ML-DFT-r2SCAN predicts that a (10-1)-oriented ZnCu2PtTi surface in P2_1/m has a specific surface energy of 1.7 J/m^2.
ML-DFT-r2SCAN predicts that a (112)-oriented FeY6As2 surface in Pmc2_1 has a specific surface energy of 1.1 J/m^2.